Estimated by a model fitted to DFT

{"formula": "β-gallium oxide", "case": "complex formed by substitutional carbon on the oxygen site and interstitial nickel", "xc": "ML-predicted HSE06", "remark": "shallow levels aren't counted", "transition level above valence band (-1/-2) [eV]": 4.15}
{"formula": "HZO", "sg": "Pc", "case": "complex formed by substitutional phosphorus on the zirconium site and interstitial cobalt, ordered mixed crystal", "xc": "ML-HSE06", "binding energy (positive if they attract) (P_Zr(+1) + Co_i(+3) → P_Zr–Co_i(+4)) [eV]": 0.7}
{"formula": "4H-SiC", "sg": "P63mc", "case": "Cl on C's site next to N on Si's site", "xc": "ML-HSE06", "binding energy (positive if they attract) (Fermi level at mid-gap) [eV]": 2.89}
{"formula": "bixbyite In2O3", "sg": "Ia-3", "case": "interstitial Cr next to interstitial Ni", "xc": "ML-HSE06", "remark": "shallow levels aren't counted", "transition level above valence band (+4/+3) [eV]": 1.43}
{"formula": "baddeleyite-type hafnium oxide", "case": "complex formed by substitutional phosphorus on the hafnium site and interstitial hydrogen", "xc": "surrogate HSE06", "binding energy (positive if they attract) (P_Hf(-1) + H_i(-1) → P_Hf–H_i(-2)) [eV]": 0.99}
{"formula": "niobium", "case": "migration of the Ru(Nb)–v(Nb) pair", "xc": "ML-estimated r2SCAN", "migration barrier [eV]": 1.51}
{"formula": "diamond-cubic carbon", "case": "magnesium interstitial migration, q=0", "xc": "estimated r2SCAN", "migration barrier [eV]": 2.01}
{"formula": "IGZO", "sg": "P2/m", "case": "complex formed by substitutional lithium on the zinc site and substitutional tellurium on the oxygen site, ordered mixed crystal", "xc": "estimated HSE06", "remark": "shallow levels aren't counted", "transition level above valence band (+1/0) [eV]": 1.74}
{"formula": "Ge", "sg": "Fd-3m", "case": "Lu migration by the vacancy mechanism, diamond-cubic, on Ge's site, paired with a vacancy of Ge, charge +3", "xc": "ML-predicted HSE06", "migration barrier [eV]": 1.73}
{"formula": "gallium nitride", "case": "fluorine interstitial migration, q=+1", "xc": "ML-estimated r2SCAN", "migration barrier [eV]": 1.72}
{"formula": "ZnTe", "sg": "F-43m", "case": "Ag on Zn's site next to interstitial Na", "xc": "ML-predicted HSE06", "binding energy (positive if they attract) (Ag_Zn(-1) + Na_i(+1) → Ag_Zn–Na_i(0)) [eV]": 0.5}
{"formula": "zinc selenide", "case": "migration of the W(Zn)–v(Zn) pair, q=0", "xc": "estimated HSE06", "migration barrier [eV]": 1.98}